Machine-learning estimates, not calculations

Compound  Functional  Work of separation [J/m²]
SiO$_2$(110) [I$\bar{4}$2d] deposited on monoclinic LiTa$_3$O$_8$(110)  ML-r2SCAN+rVV10  1.36
tetragonal Ni$_3$P(110) deposited on cubic Ag(110)  ML-r2SCAN+rVV10  1.96